crystal	functional	remark	shift in threshold voltage [V]
a-SiO<sub>2</sub>/a-HfO<sub>2</sub> heterostructure with a ternary oxide interlayer of 75 cation% Ge and 25 cation% Zr	ML-r²SCAN	a learned potential made the glass; this method failed a lab check; the HfO2 is largely crystalline	-0.076
a-SiO<sub>2</sub>/a-HfO<sub>2</sub> heterostructure with a ternary oxide interlayer of 75 cation% Mg and 25 cation% W	ML-r²SCAN	a learned potential made the glass; this method failed a lab check; the HfO2 is largely crystalline	-0.258
a-SiO<sub>2</sub>/a-HfO<sub>2</sub> heterostructure with a ternary oxide interlayer of 75 cation% Ba and 25 cation% U	ML-r²SCAN	a learned potential made the glass; this method failed a lab check; the HfO2 is largely crystalline	-0.906
a-SiO<sub>2</sub>/a-HfO<sub>2</sub> heterostructure with a ternary oxide interlayer of 50 cation% Al and 50 cation% La	ML-r²SCAN	a learned potential made the glass; this method failed a lab check; the HfO2 is largely crystalline	-0.351
a-SiO<sub>2</sub>/a-HfO<sub>2</sub> heterostructure with a ternary oxide interlayer of 50 cation% Ce and 50 cation% Ra	ML-r²SCAN	a learned potential made the glass; this method failed a lab check; the HfO2 is largely crystalline	-0.744
a-SiO<sub>2</sub>/a-HfO<sub>2</sub> heterostructure with a ternary oxide interlayer of 75 cation% Cs and 25 cation% Sr	ML-r²SCAN	a learned potential made the glass; this method failed a lab check; the HfO2 is largely crystalline	-2.056
a-SiO<sub>2</sub>/a-HfO<sub>2</sub> heterostructure with a ternary oxide interlayer of 50 cation% Ba and 50 cation% Ho	ML-r²SCAN	a learned potential made the glass; this method failed a lab check; the HfO2 is largely crystalline	-0.921
amorphous SiO2/HfO2 with an oxide layer of 75% Y and 25% In	ML-r²SCAN	a learned potential made the glass; this method failed a lab check; the HfO2 is largely crystalline	-0.330
a-SiO<sub>2</sub>/a-HfO<sub>2</sub> heterostructure with a ternary oxide interlayer of 75 cation% Th and 25 cation% Sc	ML-r²SCAN	a learned potential made the glass; this method failed a lab check; the HfO2 is largely crystalline	-0.336
a-SiO<sub>2</sub>/a-HfO<sub>2</sub> heterostructure with a ternary oxide interlayer of 75 cation% Ho and 25 cation% Ga	ML-r²SCAN	a learned potential made the glass; this method failed a lab check; the HfO2 is largely crystalline	-0.265
amorphous SiO2/HfO2 with an oxide layer of 50% Mg and 50% W, at 10.9×10¹⁴ cations/cm²	ML-r²SCAN	a learned potential made the glass; this method failed a lab check; the HfO2 is largely crystalline	-0.200
amorphous SiO<sub>2</sub>/HfO<sub>2</sub> stack with an oxide layer whose cations are 50% tantalum and 50% samarium at a combined areal density of 10.9×10¹⁴ cm⁻²	ML-r²SCAN	a learned potential made the glass; this method failed a lab check; the HfO2 is largely crystalline	-0.245
amorphous SiO2/HfO2 with an oxide layer of 75% Yb and 25% Sn	ML-r²SCAN	a learned potential made the glass; this method failed a lab check; the HfO2 is largely crystalline	-0.196
a-SiO<sub>2</sub>/a-HfO<sub>2</sub> heterostructure with a ternary oxide interlayer of 75 cation% Sm and 25 cation% Rb	ML-r²SCAN	a learned potential made the glass; this method failed a lab check; the HfO2 is largely crystalline	-0.888
a-SiO<sub>2</sub>/a-HfO<sub>2</sub> heterostructure with a ternary oxide interlayer of 50 cation% Sm and 50 cation% Te	ML-r²SCAN	a learned potential made the glass; this method failed a lab check; the HfO2 is largely crystalline	-0.532
stack with Pt oxide between amorphous SiO<sub>2</sub> and amorphous HfO<sub>2</sub>	ML-r²SCAN	a learned potential made the glass; this method failed a lab check; the HfO2 is largely crystalline	-0.382
a-SiO<sub>2</sub>/a-HfO<sub>2</sub> interface with BeO_x interlayer (Be dose 3.6×10¹⁴ cm⁻²)	ML-r²SCAN	a learned potential made the glass; this method failed a lab check; the HfO2 is largely crystalline	0.054
amorphous SiO2/HfO2 with an oxide layer of 75% Gd and 25% Ti	ML-r²SCAN	a learned potential made the glass; this method failed a lab check; the HfO2 is largely crystalline	-0.322
a-SiO<sub>2</sub>/a-HfO<sub>2</sub> heterostructure with a ternary oxide interlayer of 75 cation% Ti and 25 cation% Ag	ML-r²SCAN	a learned potential made the glass; this method failed a lab check; the HfO2 is largely crystalline	-0.377
amorphous SiO<sub>2</sub>/HfO<sub>2</sub> stack with an oxide layer whose cations are 50% magnesium and 50% yttrium at a combined areal density of 3.6×10¹⁴ cm⁻²	ML-r²SCAN	a learned potential made the glass; this method failed a lab check; the HfO2 is largely crystalline	-0.371
a-SiO<sub>2</sub>/a-HfO<sub>2</sub> heterostructure with a ternary oxide interlayer of 75 cation% P and 25 cation% Nb	ML-r²SCAN	a learned potential made the glass; this method failed a lab check; the HfO2 is largely crystalline	-0.473
amorphous SiO2/HfO2 with an oxide layer of 75% Th and 25% Gd	ML-r²SCAN	a learned potential made the glass; this method failed a lab check; the HfO2 is largely crystalline	-0.398
a-SiO<sub>2</sub>/a-HfO<sub>2</sub> heterostructure with a ternary oxide interlayer of 50 cation% Ga and 50 cation% Y	ML-r²SCAN	a learned potential made the glass; this method failed a lab check; the HfO2 is largely crystalline	-0.173
a-SiO<sub>2</sub>/a-HfO<sub>2</sub> heterostructure with a ternary oxide interlayer of 75 cation% Ce and 25 cation% Sn	ML-r²SCAN	a learned potential made the glass; this method failed a lab check; the HfO2 is largely crystalline	-0.416
a-SiO<sub>2</sub>/a-HfO<sub>2</sub> heterostructure with a ternary oxide interlayer of 50 cation% Al and 50 cation% Bi	ML-r²SCAN	a learned potential made the glass; this method failed a lab check; the HfO2 is largely crystalline	-0.355
stack with V oxide between amorphous SiO<sub>2</sub> and amorphous HfO<sub>2</sub>	ML-r²SCAN	a learned potential made the glass; this method failed a lab check; the HfO2 is largely crystalline	-0.233
amorphous SiO2/HfO2 with an oxide layer of 50% Sc and 50% W	ML-r²SCAN	a learned potential made the glass; this method failed a lab check; the HfO2 is largely crystalline	-0.140
a-SiO<sub>2</sub>/a-HfO<sub>2</sub> heterostructure with a ternary oxide interlayer of 75 cation% Pm and 25 cation% Pb	ML-r²SCAN	a learned potential made the glass; this method failed a lab check; the HfO2 is largely crystalline	-0.669
a-SiO<sub>2</sub>/a-HfO<sub>2</sub> heterostructure with a ternary oxide interlayer of 75 cation% Y and 25 cation% Ga	ML-r²SCAN	a learned potential made the glass; this method failed a lab check; the HfO2 is largely crystalline	-0.295
amorphous SiO2/HfO2 with an oxide layer of 50% La and 50% Ta, at 10.9×10¹⁴ cations/cm²	ML-r²SCAN	a learned potential made the glass; this method failed a lab check; the HfO2 is largely crystalline	-0.363
a-SiO<sub>2</sub>/a-HfO<sub>2</sub> heterostructure with a ternary oxide interlayer of 50 cation% Na and 50 cation% Nb	ML-r²SCAN	a learned potential made the glass; this method failed a lab check; the HfO2 is largely crystalline	-1.029
a-SiO<sub>2</sub>/a-HfO<sub>2</sub> heterostructure with a ternary oxide interlayer of 75 cation% V and 25 cation% P	ML-r²SCAN	a learned potential made the glass; this method failed a lab check; the HfO2 is largely crystalline	-0.303